C5H9P3Se (space group P-1)
functional: ML-r2SCAN+rVV10
T_Debye: 253 K

triclinic VWC2S2 (space group P1, #1)
functional: ML-r2SCAN+rVV10
T_Debye: 440 K